# ML estimates (not first-principles results)

Mn6ErGe6 in No. 124 / ML-r2SCAN meta-GGA / elastic constant C44 76 GPa